Machine-learned estimates follow: all values approximate what the named method would give, and none is a calculation or measurement. Some random noise has been added.

Surrogate r2SCAN+rVV10 | the CuPd(110)/WO3(010) (monoclinic tungsten trioxide structure) interface with 7.2 atoms/nm² of N (remark: this method failed a lab check: a work of adhesion's change between two substrates) | work of adhesion (energy per area to part the interface into relaxed surfaces, leaving the impurity where the energy is lower) | about 0.43 J/m²
Within the surrogate r2SCAN approximation, the work of separation after relaxation for the interface between NiAl(110) and baddeleyite-type HfO2(111) containing B impurities at 6.2e14 cm⁻² (remark: not checked against measurements) takes the value about 1.41 J/m².
Method: surrogate r2SCAN; property: work of separation after relaxation; structure: the Bi(0001)-on-B-ended CuAl2-type W2B(001) interface carrying B impurities at 2.4e14 cm⁻² (remark: not checked against measurements); value: 0.70 J/m².
With the surrogate r2SCAN+rVV10 functional, the interfacial work of separation (both surfaces relaxed, impurity retained by the one that binds it more strongly) for Pd(111)/tugarinovite-type MoO2(-101) with 9.9 atoms of Mg per square nanometre between film and substrate (remark: this method has passed no lab check, and failed one on pairs that react) works out to 2.5 J/m².
With the surrogate r2SCAN+rVV10 functional, the work of separation for fluorite-type CeO2(111) coated with In(101), with P impurities at 5.6e14 cm⁻² at the boundary (remark: this method failed a lab check: a work of adhesion's change between two substrates) works out to about 0.8 J/m².
We consider the Ru(0001)/Zr-ended orthorhombic perovskite-type CaZrO3(010) interface with 4.2 atoms of Al per square nanometre (remark: not checked against measurements), for which the surrogate r2SCAN relaxed work of separation (cost per unit area of detaching the film, with the impurity on the more favourable face) is 2.0 J/m².
The work of separation that surrogate r2SCAN+rVV10 assigns to the interface between NiAl(110) and CoSi2(110) (fluorite structure) containing Cl at 8.4 atoms per nm² (remark: this method has passed no lab check, and failed one on pairs that react) is 0.4 J/m2.
As for an interface holding 7.6 atoms/nm² of N between Ag(001) and RuB2(110) (ruthenium diboride structure) (remark: this method has passed no lab check, and failed one on pairs that react), the relaxed separation work (lower of the values for leaving the impurity on the film or on the substrate) with surrogate r2SCAN+rVV10 comes out at about 1.9 J/m2.
Surrogate r2SCAN | the Sn(100)/TaN(110) (rock salt structure) junction incorporating S at 1.12 monolayer coverage (remark: not checked against measurements) | work of separation (relaxed, with the impurity staying on whichever surface gives the lower energy) | 0.7 J/m2
